Learned estimates of DFT results.

| Formula | Space group | Functional | Estimated band gap E$_g$ [eV] |
|---|---|---|---|
| Li$_2$Al$_3$In$_3$Se$_{10}$ | Cm, monoclinic | ML-HSE | 2.0 |
| Na4Li5(BO3)3 | C2/c | ML-DD-r2SCANH with spin-orbit coupling | 8.5 |